Y2KAlTe5 in Cmc21 | ML-r2SCAN | hole effective mass 0.68 m_e
Zn2MnGe2 in P-3m1 | ML-r2SCAN | enthalpy of formation 0.04 eV per atom
1L-WS2 contacted by Ru(10-11) | ML-r2SCAN+rVV10 with HSE06 band edges (remark: this method failed a lab check) | E_c − E_F at the interface 0.87 eV
Au4Fe2InAl8Sc4 in Im-3 | ML-r2SCAN | predicted energy gap 0.00 eV